Estimates, from a fitted model

Columns: ML-estimated total thermal conductivity [W/(m K)]; ML-estimated Debye temperature [kelvins]; ML-estimated formation enthalpy [eV/atom]; ML-estimated volume per atom [Å³ per atom]; ML-estimated compression modulus [GPa]
Sm7O12 (R-3, No. 148): 4.0, 377, -3.71, 15.23, 152
ZnSb0.97As0.03: 3.0, 247, -0.09, 24.5, 55
EuCr2Ni2B3O14: 3.7, 452, -2.20, 11.44, 87
CsPI2Br6: 0.47, 106, -0.70, 37.3, 10.2
CrMg2Hf2: 13, 276, 0.01, 20.2, 81
La2Rb3Br9: 0.59, 144, -2.21, 35.9, 16.6
LiY0.29Lu0.71F4: 3.9, 373, -4.03, 11.69, 85
Ti3.9Ge0.1: 17, 408, -0.08, 17.46, 107
PS3: 3.5, 204, -0.24, 25.3, 9.8
Li0.8H0.2VO3: 2.2, 406, -2.34, 11.84, 39.1
Ce3O9PS2Si2: 2.6, 419, -3.17, 15.02, 109
AlSn2HO6: 8.0, 561, -2.18, 10.27, 160
GdNi10V2 (I4/mmm, No. 139): 21, 405, -0.23, 12.41, 180
SiPbS3: 0.9, 214, -0.73, 23.6, 31.1
In3HgI11: 0.40, 100, -0.53, 42.3, 11.4
Ta3Co2Sn2Pd2: 9, 252, -0.26, 16.15, 181